# Estimates from a network trained on simulations for materials that may not exist

formula, space group, method, 589 nm absorption coefficient due to k-conserving transitions [per μm]
AgBO2, "Pnnm, orthorhombic", ML-r2SCAN+rVV10 shifted to the HSE06 gap, 0.0
CaZrGe2O7, "C2, monoclinic", ML-r2SCAN shifted to the HSE06 gap, 0.0
Au2SeS3, Cmc21, ML-r2SCAN+rVV10 shifted to the HSE06 gap, 14.3
TbAs4O12, "C2/c, monoclinic", ML-r2SCAN+U shifted to the HSE06 gap, 0.7
Sn6H22N2O6Nb2, "P21/c, monoclinic", ML-r2SCAN+rVV10 shifted to the HSE06 gap, 0.0
NaSrBi, "P-62m, hexagonal", ML-r2SCAN shifted to the HSE06 gap + spin-orbit coupling, 25.5
TaZnCdBr8, P-43n, ML-r2SCAN+rVV10 shifted to the HSE06 gap, 0.2
KPr(CO3)2, "C2/c, monoclinic", ML-r2SCAN shifted to the HSE06 gap, 0.0
Ba2NiZr4O10Cl2, "P-1, triclinic", ML-r2SCAN+U shifted to the HSE06 gap, 0.0
K4RuAuO5, "Cmcm, orthorhombic", ML-r2SCAN+U shifted to the HSE06 gap, 0.0
LaY3Te6, "P21/m, monoclinic", ML-r2SCAN+rVV10 shifted to the HSE06 gap, 5.9
AsHS2, "Pna21, orthorhombic", ML-r2SCAN+rVV10 shifted to the HSE06 gap, 0.0
Bi2MgTe4, "Fd-3m, cubic", ML-r2SCAN+rVV10 shifted to the HSE06 gap, 11.1
Ga2CrZr2S6, "P-1, triclinic", ML-r2SCAN shifted to the HSE06 gap, 14.7
CuCa4Al9Si9O36, "P2, monoclinic", ML-r2SCAN shifted to the HSE06 gap, 0.0
LiAcTiO4, "P4/nmm, tetragonal", ML-r2SCAN shifted to the HSE06 gap, 0.0
TlBi2RuIO9, "P21/m, monoclinic", ML-r2SCAN shifted to the HSE06 gap, 4.3
NaBiWO4(TeO4), "I-4, tetragonal", ML-r2SCAN shifted to the HSE06 gap + spin-orbit coupling, 0.0
Li2SrGeSe4, "I-42m, tetragonal", ML-r2SCAN shifted to the HSE06 gap, 0.0
SbPF, P3m1, ML-r2SCAN+rVV10 shifted to the HSE06 gap, 4.3
Th2VP2N6, "P41212, tetragonal", ML-r2SCAN shifted to the HSE06 gap, 0.1
CsIrSe2F, "P21/m, monoclinic", ML-r2SCAN+rVV10 shifted to the HSE06 gap, 13.7
BaGa4Sb2O12, "I4/m, tetragonal", ML-r2SCAN shifted to the HSE06 gap, 0.0
CaPb3Te4, "Cmmm, orthorhombic", ML-r2SCAN shifted to the HSE06 gap, 32.3